Estimates for ideal, clean interfaces

Crystal, Functional, Remark, Work of separation (WoS) [J/m²]
film of α-V₂C(010) on tetragonal Sr₂ZnN₂(110), ML-predicted r2SCAN+rVV10, this method failed a lab check: work of separation, 3.1
Fm-3m NiSi2(110) on P6/mmm TaB2(0001), ML-predicted r2SCAN+rVV10, -, 4.1
film of cubic YPt₃(110) on cubic NiAl(110), ML-predicted r2SCAN+rVV10, -, 4.4
film of tetragonal Ni₃P(110) on rock-salt ErAs(100), ML-predicted r2SCAN+rVV10, -, 1.9
film of monoclinic HfSe₃(101) on cubic Mg₂Ge(111), ML-predicted r2SCAN+rVV10, -, 0.9
film of cubic LaTe(100) on monoclinic Y₂Si₂O₇(010), ML-predicted r2SCAN+rVV10, this method failed a lab check: work of separation, 0.8
film of hexagonal Ti₅Si₃(0001) on rhombohedral Bi₃Se₄(0001), ML-predicted r2SCAN+rVV10, -, 2.8
film of cuprite Cu₂O(111) on cubic Xe(100), ML-predicted r2SCAN+rVV10, -, 0.2
film of zircon-type TbVO₄(100) on rhombohedral BaTiF₆(112̄0), ML-predicted r2SCAN+rVV10, -, 0.5
film of rhombohedral YOF(0001) on tetragonal ZnF₂(110), ML-predicted r2SCAN+rVV10, -, 0.5
film of hexagonal Mg(0001) on TiSi₂(010) (Fddd), ML-predicted r2SCAN+rVV10, -, 1.7
I4/mmm TaNi2(001) on Ia-3 Pr2O3(100), ML-predicted r2SCAN+rVV10, this method failed a lab check: work of separation, 1.6